Compound	Theory	Remark	Formation energy [eV/atom]
glassy aluminum silicon scandium oxide (Si/(Al+Si+Sc) = 0.22, Sc/(Al+Si+Sc) = 0.03)	ML-DFT (r2SCAN)	a learned potential made the glass	-3.09
glassy Ga–Si–Se–S (37 at.% Ga, 18 at.% Si, 11 at.% Se and 34 at.% S)	ML-r2SCAN+D3	a learned potential made the glass	-0.43
glassy Si–Se–S (7 at.% Si, 17 at.% Se and 76 at.% S)	ML-r2SCAN+D3	a learned potential made the glass	-0.08
amorphous Ge20Sb7Si16Se43S14	ML-r2SCAN+D3	a learned potential made the glass	-0.28
glassy GaAlLaON (20.7 at.% Ga, 10.8 at.% Al, 9.9 at.% La, 51.6 at.% O and 7 at.% N)	ML-DFT (r2SCAN)	a learned potential made the glass	-2.62
glassy TaSiYON (13.8 at.% Ta, 12.1 at.% Si, 8.6 at.% Y, 53 at.% O and 12.4 at.% N)	ML-DFT (r2SCAN)	a learned potential made the glass	-2.76
glassy lanthanum aluminum silicon oxide (Al/(La+Al+Si) = 0.15, Si/(La+Al+Si) = 0.11)	ML-DFT (r2SCAN)	a learned potential made the glass	-3.46
glassy Si–Te–Se (10 at.% Si, 75 at.% Te and 15 at.% Se)	ML-r2SCAN+D3	a learned potential made the glass	0.03